## C3H10CdCl3N (Pnma, No. 62)
ML-r2SCAN+rVV10 shifted to the HSE06 gap results
estimated absorption onset relative to the band gap: 0.238 eV

## CaGe2BiTe2Au2 (Fmm2)
ML-DFT (r2SCAN) results
Debye temperature from the first moment of the phonon density of states: 183 K

## TaGaN2 (F-43m, No. 216)
ML-DFT (r2SCAN) results
vibrational free energy at 1000 K: -244 meV per atom

## Sr6Ge2Ga (Fmmm)
ML-DFT (r2SCAN) results
interband part of Im ε(ω) at a photon energy of 0.75 eV: 19.7

## CaGa4N4S (R3m, No. 160)
ML-DFT (r2SCAN) results
maximum phonon frequency: 746 cm^-1

## YMg4Fe2Pt3 (P-4, No. 81)
ML-DFT (r2SCAN) results
resistivity–mean free path product (ρλ): 23.8 ×10⁻¹⁶ Ω m²

## AgAuP3 (C2/m, No. 12), 300 K
ML-DFT (r2SCAN) results
c-axis phonon thermal conductivity k_ph: 2.29 W/m-K

## HfPd8Al2 (C2/m, No. 12)
ML-DFT (r2SCAN) results
interband part of Im ε(ω) at a photon energy of 1 eV: 34.5

## KBaAlH6 (P1, No. 1)
ML-DFT (r2SCAN) results
r2SCAN gap without SOC: 3.15 eV

## magnesium tungsten oxide (MgWO4) (P2/c, No. 13), niobium-on-tungsten substitution
ML-r2SCAN with HSE06 band edges results
remark: further charges may be stable
(0/−1) thermodynamic transition level below the conduction band edge: 3.74 eV

## ScWSi (Pnma, No. 62)
ML-DFT (r2SCAN) results
Debye temperature from the first moment of the phonon density of states: 449 K

## Rb3Bi2Cl9 (P-3m1, No. 164), neutral vacancy on the chlorine sublattice, Cl-rich chemical potentials
ML-r2SCAN+rVV10 results
change in net magnetic moment: 1.02 Bohr magnetons

## V2O2(SO4)3 (R-3m, No. 166)
ML-DFT (r2SCAN) results
splitting of the top two valence bands: 0.002 eV

## Cs4VO4(OH) (Pnma, No. 62)
ML-r2SCAN shifted to the HSE06 gap results
V_d: 35.7

## Sr9B8O2N12Rh5 (C2)
ML-r2SCAN+rVV10 results
volume per atom: 14.7 Å3/atom

## HfMgSbAsO8 (Immm, No. 71)
ML-DFT (r2SCAN) results
total integrated IR intensity: 9987 km/mol

## In8Si3AsO4 (R-3m)
ML-DFT (r2SCAN) results
formation energy with SOC: -0.64 eV atom⁻¹

## Ba2Zn(BO3)2 (C2/m, No. 12)
ML-DFT (r2SCAN) results
elastic tensor component C66: 57.8 GPa

## K3Zr3Tl9Ir9O4 (Fd-3m, No. 227)
ML-DFT (r2SCAN) results
unscreened Drude plasma energy: 1.92 eV

## Co10TeSeO14 (Cmce)
ML-r2SCAN+U results
estimated minimum direct energy gap: 1.43 eV

## GdInO3 (Pnma)
ML-r2SCAN and HSE06 results
IR intensity of the most intense mode: 690 km/mol

## SrCuSn2O6 (C2/c)
ML-r2SCAN and HSE06 results
Δn: 0.098

## Mn3Al8IrPd4 (I4122, No. 98)
ML-DFT (r2SCAN) results
Weiss constant θ: -136 K

## K4Na2SrTe6O16 (Pm, No. 6)
ML-DFT (r2SCAN) results
volume per atom: 17.6 Å3/atom